Rough figures, taken from calculations and perturbed at random

{"formula": "baddeleyite-type hafnium(IV) oxide", "case": "substitutional niobium impurity at the hafnium site complexed with a substitutional zirconium impurity at the hafnium site", "xc": "approximate HSE", "(0/+1) defect level above the top of the valence band [eV]": 3.72}
{"formula": "wurtzite gallium mononitride", "case": "substitutional aluminum impurity at the gallium site complexed with a substitutional manganese impurity at the gallium site", "xc": "approximate HSE", "binding energy Eb (energy cost of separating the pair) for EF at the CBM [eV]": 0.31}
{"formula": "β-trisilicon tetranitride", "case": "substitutional aluminum impurity at the silicon site complexed with a vacancy on the nitrogen sublattice", "xc": "approximate HSE", "binding energy Eb (energy cost of separating the pair) for EF at the VBM [eV]": 1.4}
{"formula": "Si2N2O (disilicon dinitride oxide)", "sg": "#36", "case": "oxygen–silicon divacancy", "xc": "approximate HSE", "remark": "v_Si can rearrange into a lower defect", "binding energy Eb (energy cost of separating the pair) for V_O^{0} + V_Si^{-1} → (V_O–V_Si)^{-1} [eV]": 3.47}
{"formula": "zinc-blende GaAs", "sg": "F-43m", "case": "Si on As's site next to Si on Ga's site", "xc": "approximate HSE", "binding energy Eb (energy cost of separating the pair) for Si_As^{-1} + Si_Ga^{+1} → (Si_As–Si_Ga)^{0} [eV]": 0.45}
{"formula": "m-zirconium(IV) oxide", "case": "substitutional gallium impurity at the zirconium site complexed with a substitutional hafnium impurity at the zirconium site", "xc": "approximate HSE", "remark": "the host may rearrange around Ga_Zr–Hf_Zr(+1)", "(0/+1) defect level above the top of the valence band [eV]": 0.76}
{"formula": "ordered Hf0.5Zr0.5O2", "sg": "#7", "case": "substitutional aluminum impurity at the zirconium site complexed with a substitutional gallium impurity at the hafnium site, alloy with ordered site occupancy", "xc": "approximate HSE", "remark": "the host may rearrange around Al_Zr–Ga_Hf(0)", "binding energy Eb (energy cost of separating the pair) for Al_Zr^{0} + Ga_Hf^{0} → (Al_Zr–Ga_Hf)^{0} [eV]": 0.89}
{"formula": "4H-SiC", "sg": "P63mc", "case": "B on C's site next to B on C's site", "xc": "approximate HSE", "binding energy Eb (energy cost of separating the pair) for neutral pair from neutral constituents [eV]": 1.21}